Values estimated by a neural network.

ML-r2SCAN run on (111) SnIrSc6 surface (Pm-3) finished: work function = 3.15 eV